Within ML-r2SCAN, intermetallic La₃Ni₄Al₇(201̄) surface [C2/m] is found to have an adsorption energy of O by r2SCAN of -2.5 eV. Within ML-RPBE, intermetallic MgTiCo₂(111) surface [P4/mmm] is found to have an adsorption energy of CO by RPBE of -2.0 eV. The (401) surface of Rb2PbS3 [C2/m] was studied in ML-RPBE, where its adsorption energy of CO by RPBE equals -0.1 eV. The (0001) surface of Pd2HfSn [P63/mmc] was studied in ML-RPBE, where its adsorption energy of H by RPBE equals -0.4 eV. The (101̄0) face of rubidium yttrium telluride RbYTe₂ [P6₃/mmc] was studied in ML-BEEF-vdW, on RPBE's structures, where its adsorption energy of CO by BEEF-vdW equals -0.5 eV. Within an ML model of the study of adsorption in HSE06+D4 (starting from r²SCAN's structures), Li₂TbHoCd₂As₂P₂(112̄6) surface [R3m] is found to have an adsorption energy of CO by HSE06+D4 of -0.7 eV. Within ML-r2SCAN, intermetallic NiFe₅Al₆(132) surface [Cmmm] is found to have an adsorption energy of C by r2SCAN of 1.9 eV. Within ML-RPBE, the (010) surface of SrTa3Ti16Al9Cu [Fmmm] is found to have an adsorption energy of H by RPBE of -0.9 eV. intermetallic Zr₂CdAl(110) surface [P4/mmm] was studied in ML-RPBE, where its adsorption energy of H by RPBE equals -0.6 eV. The (100) surface of Sr4Pd2Al3 [C2/m] was studied in ML-RPBE, where its adsorption energy of N by RPBE equals -1.0 eV. spinel-type HgAl₂Se₄(211) surface was studied in ML-RPBE, where its adsorption energy of H by RPBE equals 0.1 eV. Within an ML model of the study of adsorption in HSE06 (starting from r²SCAN's structures), the (10-1) surface of CaAu11Sn [C2/m] is found to have an adsorption energy of O by HSE06 of 1.2 eV.